Estimates for ideal, clean interfaces

ML-estimated r2SCAN+rVV10 predicts that a film of P63/mmc Ti2InN(0001) on Immm K2PtS2(011) (remark: this method failed a lab check: work of separation) has an interfacial work of separation of 2.09 J m⁻². ML-estimated r2SCAN+rVV10 predicts that a film of Im-3m tungsten(110) on P6/mmm iron monostannide (0001) has an interfacial work of separation of 4.71 J m⁻². ML-estimated r2SCAN+rVV10 gives a film of P63/mmc holmium(10-10) on P63/mmc tantalum disulfide (0001) an interfacial work of separation of 3.06 J m⁻². ML-estimated r2SCAN+rVV10 gives a film of P6/mmm NdGa2(0001) on Fm-3m cesium zirconium chloride (100) (remark: this method failed a lab check: work of separation) an interfacial work of separation of 0.42 J m⁻². ML-estimated r2SCAN+rVV10 gives a film of P-3m1 CaO2H2(0001) on R3m molybdenum disulfide (0001) an interfacial work of separation of 0.27 J m⁻². ML-estimated r2SCAN+rVV10 gives a film of P63/mmc dysprosium(10-10) on Pm-3m TmAu(100) an interfacial work of separation of 2.8 J m⁻². ML-estimated r2SCAN+rVV10 gives a film of P42/mnm chromium dioxide (100) on Fm-3m cesium tellurium chloride (110) (remark: this method failed a lab check: work of separation) an interfacial work of separation of 0.52 J m⁻². ML-estimated r2SCAN+rVV10 predicts that a film of R-3m PtTe(0001) on C2/c calcium dialuminate (100) (remark: this method failed a lab check: work of separation) has an interfacial work of separation of 0.4 J m⁻². ML-estimated r2SCAN+rVV10 gives a film of Fd-3m ScNi2(110) on I4/mmm strontium peroxide (001) (remark: this method failed a lab check: work of separation) an interfacial work of separation of 4.89 J m⁻². ML-estimated r2SCAN+rVV10 predicts that P21212 Pd7Se4(100) on I4/mmm TiGa3(112) has an interfacial work of separation of 2.64 J m⁻². ML-estimated r2SCAN+rVV10 predicts that P63/mmc Os(0001) on P-43m Cu3NbS4(110) (remark: this method failed a lab check: work of separation) has an interfacial work of separation of 1.66 J m⁻². ML-estimated r2SCAN+rVV10 predicts that a film of P63/mmc AlTi4N3(0001) on P63/mmc lutetium(10-11) has an interfacial work of separation of 3.17 J m⁻². ML-estimated r2SCAN+rVV10 gives I4/mmm MoSi2(001) on Im-3m Ta(110) an interfacial work of separation of 4.75 J m⁻². ML-estimated r2SCAN+rVV10 gives P-6m2 MoP(0001) on P21/c NdSe2(10-2) (remark: this method failed a lab check: work of separation) an interfacial work of separation of 2.7 J m⁻². ML-estimated r2SCAN+rVV10 gives a film of I41/amd tantalum borate (110) on Pnma magnesium tetraboride (001) an interfacial work of separation of 2.06 J m⁻². ML-estimated r2SCAN+rVV10 gives a film of I4/mmm TaNi2(110) on Fd-3m ZrW2(100) an interfacial work of separation of 4.59 J m⁻². ML-estimated r2SCAN+rVV10 predicts that Pm-3m TiRe(111) on R-3m Bi4Te3(10-14) (remark: this method failed a lab check: work of separation) has an interfacial work of separation of 3.02 J m⁻². ML-estimated r2SCAN+rVV10 gives a film of Fd-3m magnesium orthogermanate (110) on P-4m2 InGaP2(100) [zincblende (110)] an interfacial work of separation of 1.8 J m⁻². ML-estimated r2SCAN+rVV10 predicts that a film of P4/mbm Ta3B2(100) on R32 nickel subsulfide (10-11) has an interfacial work of separation of 3.42 J m⁻². ML-estimated r2SCAN+rVV10 predicts that a film of Pm-3m NdZn(110) on Pca21 hafnium oxide (210) (remark: this method failed a lab check: work of separation) has an interfacial work of separation of 1.65 J m⁻². ML-estimated r2SCAN+rVV10 gives cerium(111)/O-terminated PtCoO2(0001) (remark: this method has passed no lab check, and failed one on pairs that react) an interfacial work of separation of 5 J m⁻². ML-estimated r2SCAN+rVV10 gives Fd-3m PrPt2(111) on Fm-3m Au(111) an interfacial work of separation of 2.84 J m⁻². ML-estimated r2SCAN+rVV10 gives a film of Pm-3m VTc(100) on C2/m tantalum diarsenide (20-1) an interfacial work of separation of 3.61 J m⁻². ML-estimated r2SCAN+rVV10 predicts that a film of P4/mbm Mo3B2(201) on P42/mnm V8N(110) has an interfacial work of separation of 4.91 J m⁻².